Rough figures, taken from calculations and perturbed at random.

The approximate HSE number for the association energy for (La$_\text{Zr}$-W$_\text{Hf}$)′′′′′ formed from La$_\text{Zr}$′ + W$_\text{Hf}$′′′′ (isolated defects minus complex) of the W-La pair (W$_\text{Hf}$–La$_\text{Zr}$) in HfZrO$_{4}$ (Pc, no. 7, an ordered alloy) (remark: some electrons of La_Zr–W_Hf(-5) may be the host's own; La_Zr–W_Hf(-5) may not be converged; some electrons of W_Hf(-4) may be the host's own) is -0.2 eV.
We consider an interfacial Sn_Ge or Sn_Si defect in the Si$_{0.75}$Ge$_{0.25}$/Si(001) heterostructure (1.69×10¹⁴ per cm²) (remark: the alloy is an ordered stand-in), for which the approximate r²SCAN interfacial segregation energy (Si bulk reference) is about -0.02 eV.
Within approximate HSE, the metastable (+2/+1) level's depth below the conduction band minimum for S on O's site next to S on O's site in wurtzite ZnO (P63mc) comes to about 1.47 eV.
System: a solid solution of bismuth in titanium at a temperature of 450 K; functional: approximate r²SCAN; minimum segregation energy: about -0.51 eV.
In approximate r²SCAN, the maximum E$_{saddle}$ among steps that move the dopant associated with Zr migration by the vacancy mechanism in HfO2 (Pca21, polar orthorhombic, on Hf's site, paired with a vacancy of Hf, charge -4) (remark: The r2SCAN search in 96 sites also met a path whose top is at only about 2.3 eV) is 2.82 eV.
Entry for Sc on Zr's site next to Y on Zr's site in monoclinic ZrO2 (P21/c) (remark: the host may rearrange around Sc_Zr–Y_Zr(0)): approximate HSE (0/-2) level relative to the valence band maximum = 1.15 eV.
Result for substitutional Sb on Ge or Si sites at the Ge/Si(111) interface (1.95×10¹⁴ per cm²), approximate r²SCAN level, interfacial segregation energy (Si bulk reference): 0.08 eV.
Based on approximate HSE, the metastable (-2/-3) level relative to the valence band maximum for B on Si's site next to Ge on Si's site in α-quartz SiO2 (P3221) (remark: the host may rearrange around B_Si–Ge_Si(-3); some electrons of B_Si–Ge_Si(-3) may be the host's own; B_Si–Ge_Si(-3) may not be converged) is estimated at 5.75 eV.
Estimated n-type Schottky barrier height for Fm-3m Al(111) on Pna21 MgSiN2(100) (remark: this method failed a lab check: a barrier's change between two metals on one substrate) (approximate r2SCAN+rVV10 with HSE06 band edges): 3.03 eV.
System: AlInN$_{2}$ (110) [wurtzite (10-10)] on top of triclinic HfZrO$_{4}$ (101) [baddeleyite (-101)]; functional: approximate r2SCAN+rVV10 with HSE06 band edges; valence band offset of AlInN$_{2}$ with respect to HfZrO$_{4}$: about 1.4 eV.
Question: For the B-on-Al or B-on-Ga substitutional defect at the interface of AlAs on (001) GaAs (1.56×10¹⁴ per cm²), what is the change in the band offsets of AlAs relative to GaAs in approximate HSE? Answer: about 0.00 eV.
Approximate r²SCAN puts the (0/-1) level relative to the valence band maximum for W vacancy in 2H-WSe2 (P63/mmc) at about 0.33 eV.
As for the VN/AlGaN$_{2}$ (0001) metal-semiconductor junction (remark: this method failed its lab check), the p-type Schottky barrier height with approximate r2SCAN with HSE06 band edges comes out at 2.47 eV.
For Au migration by the vacancy mechanism in Ti (P63/mmc, hcp, on Ti's site, paired with a vacancy of Ti), we find the approximate r²SCAN maximum E$_{saddle}$ among steps that move the dopant to be about 0.8 eV.
